Estimates, from a fitted model

# ML-estimated band gap energy [electron volts]; ML-estimated volume per atom [Å³]
CuHo0.85In0.15S2 is 2.19 20.0
CdV$_2$S$_6$ (C2/m, #12) is 0.77 19.21
InTeSCu is 1.17 25.1
Fe$_2$AsO$_5$ is 1.36 11.66
TiS$_{1.4}$Se$_{0.6}$ is 0.44 19.92
SrHBiO$_2$ is 1.68 17.26
Nd3SCl3O6 is 5.41 16.45
Na0.6Li1.4Te is 3.14 24.0
Ho$_{0.63}$In$_{0.37}$VO$_4$ is 3.22 13.12
InAs0.77Sb0.23 is 0.21 29.2
DyZr3Hg9S7Cl19 is 2.89 26.4
CsBi$_{0.2}$B$_{2.8}$O$_5$ is 4.35 14.55
Er$_2$Zn$_2$GeO$_7$ is 4.55 12.21
Fe$_{0.7}$As$_{0.3}$N (F$\bar{4}$3m, #216) is 0.95 10.76
CaMgF4 is 11.36 12.44
Sr$_3$InS$_4$Br is 3.24 26.0
CsAg$_3$O$_2$ is 1.96 23.2
RbV(NaS$_2$)$_2$ is 2.15 26.1
CsY$_{0.9}$Tm$_{0.1}$HgSe$_3$ (Cmcm, #63) is 2.47 30.6
PtP4 is 0.44 16.62
Sn0.997Se0.94C0.06 is 0.90 26.6
Ba$_2$HgS$_3$ (Pnma, #62) is 2.44 28.6
VAg(ClO$_4$)$_2$ is 2.56 14.21
Be$_{0.2}$Cd$_{0.8}$SnAsP is 0.87 25.2
Na2Cd3Se4S12 is 2.28 24.2
In$_{0.45}$Zn$_{0.82}$Sb$_{0.18}$Te$_{0.55}$ is 0.99 27.0
K2Hg3I8 (Cm) is 2.55 42.0
CdI$_6$K$_4$ is 4.10 40.9
Ba2GeTe2S2 is 1.71 31.7
K$_{0.1}$Ag$_{0.9}$BiTe$_2$ is 0.20 30.2
NiP$_3$Se$_6$ is 1.34 22.7
Cu0.75Ag0.2AlS0.56Se1.44 is 2.79 21.1